Surrogate-model predictions

Calculations on lutetium on the hafnium site next to a V_Hf vacancy in monoclinic HfO2 with ML-estimated HSE06 yield a binding energy for Lu_Hf(-1) + v_Hf(+1) → Lu_Hf–v_Hf(0) of 0.6 eV.
Calculations on a complex of Mg at a Si site and Pd at a Si site in 4H-SiC with surrogate HSE06 yield a binding energy of the neutral pair of 0.56 eV.
Calculations on the first-neighbour pair formed by one Zr atom in place of a host Ga atom and Na at an interstitial site in wurtzite GaN (space group P63mc) with ML-estimated HSE06 yield a pair binding energy at total charge +2 of -0.36 eV.